Estimates, from a fitted model

# ML-estimated band gap [eV]; ML-estimated bulk modulus [GPa]; ML-estimated volume per atom [Å³]; ML-estimated formation enthalpy [eV/atom]; ML-estimated Debye θ [K]
Al0.1675Hf0.5025Se2: 1.13, 36, 24.4, -1.09, 195
Cs3In2S4: 3.13, 21, 33.8, -1.21, 157
ZnBi2Se4: 0.79, 38, 27.1, -0.45, 176
NdEr3S5.25O0.75: 2.43, 90, 21.4, -2.57, 282
Pb0.72Sn0.28S: 0.82, 44, 25.6, -0.50, 202
Mg0.828Cu0.092Ga2O4: 4.17, 180, 10.26, -2.46, 610
Bi1.73Sb0.27YO4Cl: 2.32, 76, 16.46, -2.18, 299
Ca2Ge0.92Sn0.08: 1.00, 39, 28.6, -0.70, 303
CsIn5Se8: 1.94, 24, 30.2, -0.77, 164
YFePbO4: 2.03, 110, 13.66, -2.35, 349
RbP2I3O13: 4.02, 31, 15.27, -1.24, 266
Li2P2PdSe6: 1.50, 25, 23.2, -0.58, 187
K2AgBr3: 4.08, 20, 31.5, -1.53, 163
NaAuS2: 1.59, 29, 21.6, -0.53, 176
AlTa0.8Nb0.2O4 (C2/m): 4.73, 190, 11.64, -3.25, 571
BaGeO1.9S0.1: 2.73, 54, 19.42, -2.27, 262
GaP0.94As0.06: 2.18, 80, 20.4, -0.51, 436
Fe(ClO3)3: 3.00, 23, 14.56, -0.30, 266
tetragonal Ge(SbO2)2 (No. 135): 2.99, 42, 16.09, -1.53, 268
Sr0.49Ca0.01SbO3: 4.14, 100, 14.34, -2.15, 398
Ca2MoCoO6: 1.45, 150, 11.54, -2.52, 495
Ba0.9Ag0.1Pb2BrF5: 4.26, 44, 18.97, -2.66, 195
Te0.21Se0.79: 1.43, 17, 27.8, -0.01, 157
CsSrSb: 1.52, 18, 44.4, -0.92, 134